- SiC(110) [F-43m] deposited on Ti2C(100) [Fd-3m]: ML-r²SCAN+rVV10 shortest film–substrate distance 1.83 Å